Machine-learning estimates, not calculations

1. alpha-Al2O3 (R-3c), complex of iron replacing an aluminum atom and substitutional magnesium on the aluminum sublattice: ML-HSE06 (remark: shallow levels aren't counted) -2/-3 ionization level above the VBM 7.99 eV
2. wurtzite AlN, Ca substituting for Al in the first coordination shell of substitutional Cd on the Al site: estimated HSE06 (remark: shallow levels aren't counted) ε(+1/0) referenced to the valence band edge 0.44 eV
3. polar orthorhombic HfO2, sulfur in place of one oxygen atom paired with titanium substituting for hafnium: ML-HSE06 (remark: shallow levels aren't counted) +4/+2 charge-state transition energy above the VBM 1.67 eV
4. monoclinic ZrO2, complex of tungsten substituting for zirconium and a Mn_i interstitial: ML-estimated HSE06 (remark: shallow levels aren't counted) transition level above valence band (+3/+2) 2.67 eV
5. β-Ga2O3, interstitial F next to interstitial Ni: estimated HSE06 (remark: shallow levels aren't counted) +2/+1 level, VBM-referenced 0.46 eV
6. 4H-SiC, Ga occupying one Si site in the first coordination shell of the Mn_i defect: ML-estimated HSE06 (remark: shallow levels aren't counted) +1/0 level, VBM-referenced 1.67 eV
7. wurtzite GaN (P63mc), nearest-neighbour pair of one N atom in an interstitial position and an extra O atom between lattice sites: ML-HSE06 (remark: shallow levels aren't counted) transition level above valence band (+2/+1) 0.48 eV
8. hafnon (HfSiO4), complex of a Ge atom occupying a Si site and P in place of one Si atom: ML-HSE06 (remark: shallow levels aren't counted) energy of the +1/-1 transition above the valence band top 5.54 eV